Crystal & Symmetry & Method & Hole polaron stabilization energy [meV] \\
\hline
TlGaO2 & P21/m, No. 11 & ML-DFT (r2SCAN) & 105 \\
Cu2ScInO4 & P-3m1, No. 164 & ML-DFT (r2SCAN) & 182 \\